Output of a DFT surrogate for real and hypothetical materials (not calculations)

crystal; space group; functional; static permittivity
CuRbFrF4; P3, #143; ML-r2SCAN+rVV10 and HSE06; 6.8
Zr2Ni4Te6O19; I41/amd; ML-r2SCAN+U and HSE06; 13.8
TaCa3NaO6; R-3c, #167; ML-DFT (r2SCAN); 18.2
Ca2AlPbZr2O9F; P1; ML-DFT (r2SCAN); 22.4
C13H14BrNO; P-1, #2; ML-DFT (r2SCAN); 3.93
Cs3Na9B4O12; P-4, #81; ML-r2SCAN+rVV10; 7.5
AlInZnTeSe3; Pm, #6; ML-r2SCAN and r2SCAN+rVV10; 9.7
Cr4Er2RbS7; P6_3/m, #176; ML-r2SCAN+rVV10; 13.3
YB3O6; P63/mmc; ML-hybrid DFT (HSE06); 5.90
PdZnLa2O6; P2_1/c, #14; ML-DFT (r2SCAN); 23.1
MgZn3O4; I-42m; ML-r2SCANh; 7.5
TaTiO3N; C2/m, #12; ML-r2SCAN+U; 39.3